Surrogate-model predictions

With estimated r²SCAN+rVV10, we obtain for cubic lithium(100) on hexagonal barium nickelate (11-20) (remark: this method failed a lab check: work of separation) a work of separation (WoS) of 2.3 J/m2.
Calculations on Pm-3m Pd3Sn(110) on F-43m GaAs(110) with estimated r²SCAN+rVV10 (remark: this method failed a lab check: work of separation) yield a work of separation (WoS) of 1.9 J/m2.
With estimated r²SCAN+rVV10, we obtain for cubic LiTl(100) on monoclinic zinc metasilicate (110) (remark: this method failed a lab check: work of separation) a work of separation (WoS) of 1.6 J/m2.
With estimated r²SCAN+rVV10, we obtain for orthorhombic hafnium disilicide (010) on cubic Nb<sub>3</sub>Al<sub>2</sub>C(100) a work of separation (WoS) of 3.9 J/m2.